Properties predicted by machine learning for materials that may not exist (not calculations):

Formula	Space group	Theory	Result
Pr2MoO6	I41/acd, no. 142	ML-r2SCAN	elastic stiffness C13 78 GPa
ScHfPS	R3m	ML-r2SCAN	E_coh per atom 5.88 eV/atom
Zn4MnSb3O12	P1	ML-r²SCAN+U	hydrostatic bulk modulus 151 GPa
Yb5Al6In4Co15	P31m, no. 157	ML-r2SCAN	largest sphere-integrated spin magnetisation 1.62 μ_B
Ba2NiIrGa	Imm2	ML-r2SCAN	plasmonic quality factor −ε1/ε2 at 633 nm 0.05
C12H12NaN2O6P	C2/c, no. 15	ML-r²SCAN+rVV10	estimated derivative of the smallest direct gap with respect to ln V 0.74 eV
PrMg12	I4/mmm	ML-r2SCAN	root mean square (RMS) electron velocity on the Fermi surface 7.06 ×10⁵ m/s
Ra3Sc9B12Rh2O39	Cmmm, no. 65	ML-r2SCAN	Debye-averaged speed of sound 4.21 km/s
K2CdH4	Pnma, no. 62	ML-r²SCAN+SOC	spin splitting ΔCB 0.0 meV
BaZn2Cr2	I4/mmm, no. 139	ML-r2SCAN	elastic stiffness C66 25.3 GPa
La12Y8Cu10Pt5Rh5	P1, no. 1	ML-r2SCAN	minimum plasma energy ħω_p 1.78 eV
Ag2Se3O3	Pm	ML-r²SCAN+rVV10	estimated minimum direct band gap 1.09 eV
Ca3AgBi2	P-6	ML-r2SCAN	reflectivity at 550 nm 45.7 %
Mg4Pt5In	P4/mmm, no. 123	ML-r2SCAN	minimum plasma energy ħω_p 5.91 eV
Cs2Yb2AsPt	P4mm	ML-r²SCAN+rVV10	lowest plasmon frequency 8.6 eV
Ag3Zn12Ga	P4/mmm, no. 123	ML-r2SCAN	elastic stiffness C44 31.7 GPa